Q: What does ML-r²SCAN give for HfPt3 on ZnTe(110)?
A: The interface energy E_int is 1.26 J/m^2.

Q: What does ML-r²SCAN give for RbVSi2S7 in C2 (temp. 300 K)?
A: The isotopically pure lattice thermal conductivity is 0.78 W/m-K.

Q: What does ML-r2SCAN with HSE06 band edges give for Ho on Ca's site in CaSc2TiO6 in R3 (in the growth that favours it most) (remark: further charges may be stable)?
A: The formation energy (E_F = E_g/2) is -1.34 eV.

Q: What does ML-r2SCAN with HSE06 band edges give for a Ca interstitial in RbCaF3 (rubidium calcium trifluoride) in Pm-3m (growth conditions giving the lowest defect formation energy) (remark: further charges may be stable)?
A: The formation energy (E_F = E_g/2) is -1.62 eV.

Q: What does ML-r²SCAN give for Ca5LaGeAsN2 in P4mm?
A: The predicted energy gap is 0.04 eV.

Task: estimate the ML-r2SCAN+rVV10 with HSE06 band edges result for a Ti3Al(0001) contact to BaMg2Bi2(10-11), coincidence cell 4 (remark: this method failed a lab check).
Answer: Schottky barrier height for electrons 0.16 eV

Q: What does ML-r2SCAN+D3 give for amorphous Ga22As78 (remark: a learned potential made the glass)?
A: The ΔE_form is -0.26 eV/atom.

Task: estimate the ML-r2SCAN+rVV10 with HSE06 band edges result for a Lu(10-11) contact to InN(10-10) (remark: this method failed a lab check).
Answer: Schottky barrier height for electrons -0.87 eV

Q: What does ML-r2SCAN+rVV10 with HSE06 band edges give for a LaCd(110) contact to CaZn2As2(0001) (remark: this method failed a lab check)?
A: The Schottky barrier height for electrons is 0.69 eV.

Task: estimate the ML-r²SCAN result for the (110) surface of BaRaNiWO6 in F-43m.
Answer: valence band maximum below the vacuum level 5.53 eV

Q: What does ML-HSE give for Cs2MgBr4 in I4/mmm?
A: The predicted energy gap is 5.06 eV.

Task: estimate the ML-RPBE result for the (041) surface of Li2NbGe2 in Cmcm.
Answer: energy of nitrogen adsorption with the revised Perdew–Burke–Ernzerhof (RPBE) functional -0.41 eV

Q: What does ML-r2SCAN+rVV10 with HSE06 band edges give for P4/mmm FePd(001) on Pnnm InS(010), fit 3 (remark: this method failed a lab check)?
A: The Schottky barrier height for electrons is 0.76 eV.

Q: What does ML-GGA-PBEsol give for ordered Ta1.2Nb1.8Zn3N in Fd-3m?
A: The bulk resistivity at room temperature is 103 uOhm cm.

Task: estimate the ML-HSE06 with spin–orbit coupling result for the junction between In0.125Al0.875As and InAs0.6875P0.3125, coherently strained to (001)-oriented In0.1875Ga0.8125As (remark: this method failed a lab check).
Answer: E_v(In0.125Al0.875As) - E_v(InAs0.6875P0.3125) -0.55 eV

Q: What does ML-r2SCAN+rVV10 give for amorphous 69.5Bi2O3-30.5SrO (mol%) (remark: a learned potential made the glass)?
A: The modulus of elasticity in tension is 38.0 GPa.

Task: estimate the ML-r2SCAN+rVV10 result for amorphous Sn47S53 (remark: a learned potential made the glass).
Answer: per-atom formation energy -0.30 eV/atom

Q: What does ML-r2SCAN+U give for LiGa(C2O4)2·2H2O in C2/m?
A: The heat of formation is -1.41 eV/atom.

Task: estimate the ML-HSE result for Se3AuF12 in P-1.
Answer: high-frequency relative permittivity 2.54

Q: What does ML-r2SCAN+rVV10 with HSE06 band edges give for the NiAl(110)/ZnO(10−10) (wurtzite type) interface?
A: The Schottky barrier height for electrons is -0.05 eV.

Task: estimate the ML-r2SCAN+rVV10 result for amorphous 25.8Ga2O3-27.7BaO-23.9SnO2-22.6ZnO (mol%) (remark: a learned potential made the glass).
Answer: modulus of elasticity in tension 79 GPa

Q: What does ML-r²SCAN give for Bi3TiPd12 in P4/mmm?
A: The bare plasma frequency ω_pl is 3.28 eV.

Task: estimate the ML-r²SCAN result for a-SiO2/a-HfO2 (oxide layer: 75% Yb + 25% Sr) (remark: a learned potential made the glass; this method failed a lab check; the HfO2 is largely crystalline).
Answer: gate threshold voltage shift -0.528 V

Task: estimate the ML-r2SCAN with HSE06 band edges result for S on In's site in TlInTe3Ru3CS6 in P-1 (in the growth that favours it most) (remark: further charges may be stable).
Answer: formation energy (E_F = E_g/2) 1.63 eV